Estimated by a model fitted to DFT

| crystal | space group | system | functional | remark | result |
|---|---|---|---|---|---|
| alpha-quartz SiO2 | P3221 | boron–scandium defect pair (B_Si–Sc_Si) | estimated DFT-HSE06 | shallow levels aren't counted | transition level above valence band (0/-1) 1.93 eV |
| monoclinic HfO2 | - | aluminum–oxygen defect pair (Al_Hf–O_i) | ML-DFT-HSE06 | shallow levels aren't counted | transition level above valence band (+2/+1) 0.38 eV |